Estimates, from a fitted model

For each compound: ML-estimated lattice parameter a [Angstrom]; ML-estimated volume per atom [Å³]; ML-estimated bulk modulus [GPa]; ML-estimated total thermal conductivity [W/(m K)]; ML-estimated linear thermal expansion coefficient [10⁻⁶/K]
RbPdSO5 (space group P63/mmc): 7.25 16.08 26.4 2.30 22.5
LiI0.79Br0.21 (space group P63mc): 5.803 29.8 17.2 1.06 37.1
Sr2MgTe0.2W0.8O6 (space group I4/m): 5.669 12.41 138 3.07 10.3
Cu2As2C6O9 (space group P-43m): 9.02 16.19 19.7 3.58 13.9
Ge2H6Se (space group P43212): 6.99 15.23 8.4 3.19 25.8
Rb3PrBr6 (space group Fm-3m): 11.38 40.9 13.2 0.63 33.6
Sr2CuH2I2BrO2 (space group I41/acd): 7.94 21.6 28.4 0.73 21.2
La2Rh (space group I4/mcm): 8.82 28.3 46.0 4.09 12.8